Estimates, from a fitted model

cubic AlNi$_{2.25}$Au$_{0.75}$ (space group Pm$\bar{3}$m) has an ML-estimated lattice constant a of 3.242 Å at room temperature.

F$_2$ has an ML-estimated second-order elastic constant C44 of 2.20 gigapascals at room temperature.

Ir5B6 has an ML-estimated formation enthalpy per atom of -0.13 eV/atom at room temperature.

Ba10ZrGa4Se13S5 has an ML-estimated E_g of 2.37 eV at room temperature.